Surrogate-model predictions

With ML-estimated HSE06, we obtain for the first-neighbour pair formed by Be on the Al sublattice and C on the O sublattice in α-Al2O3 a defect-pair binding energy for Be_Al(-1) + C_O(0) → Be_Al–C_O(-1) of 0.27 eV.
With surrogate HSE06, we obtain for the Sn_Y-O_i complex in bixbyite Y2O3 a charge-conserving binding energy for Sn_Y(+1) + O_i(+2) → Sn_Y–O_i(+3) of -0.15 eV.
With estimated HSE06, we obtain for the S_Si-Co_i complex in SiGe, ordered as zinc blende (the real alloy is random) a binding energy (positive if they attract) (Fermi level at the conduction band's bottom) of 0.72 eV.
Calculations on a vacant oxygen site next to interstitial copper in alpha-quartz SiO2 (space group P3221) with ML-HSE06 yield a binding energy (positive if they attract) (between neutral defects) of 1.78 eV.
With estimated HSE06, we obtain for the P_O-Cu_i pair in cuprite (Cu2O) an association energy for P_O(0) + Cu_i(+1) → P_O–Cu_i(+1) of 0.79 eV.
With estimated HSE06, we obtain for the As_In-Ga_P complex in ZB InP a binding energy (positive if they attract) (As_In(+1) + Ga_P(-1) → As_In–Ga_P(0)) of 1.79 eV.
Calculations on F on the Si sublattice and a single F interstitial on neighbouring sites in 4H-SiC with surrogate HSE06 yield a complex binding energy with E_F at the valence band's top of 2.7 eV.
Calculations on a Na_i interstitial beside beryllium substituting for gallium in alpha-GaN with ML-HSE06 yield a pair binding energy at total charge 0 of 0.85 eV.
Calculations on the nearest-neighbour configuration of one Lu atom in place of a host Hf atom and Ca occupying one Hf site in polar orthorhombic HfO2 with surrogate HSE06 yield an energy lowering upon pairing, Ca_Hf(0) + Lu_Hf(-1) → Ca_Hf–Lu_Hf(-1) of 0.33 eV.
Calculations on a nearest-neighbor pair of a C atom at an interstitial site and Fe on the Ti site in tetragonal SrTiO3 (space group I4/mcm) with ML-HSE06 yield a binding energy (positive if they attract) (Fe_Ti(-1) + C_i(+1) → Fe_Ti–C_i(0)) of 0.47 eV.
Calculations on Sn on Ga's site next to Sr on Zn's site in InGaZnO4 (space group P2/m) (an ordered alloy) with estimated HSE06 yield a stabilization energy of the pair in Sn_Ga(+1) + Sr_Zn(0) → Sn_Ga–Sr_Zn(+1) of 0.01 eV.
With estimated HSE06, we obtain for substitutional P on the Zr sublattice next to an extra, interstitial Cu atom in HfZrO4 (space group Pc) (an ordered alloy) a binding energy for P_Zr(+2) + Cu_i(+2) → P_Zr–Cu_i(+4) of 0.47 eV.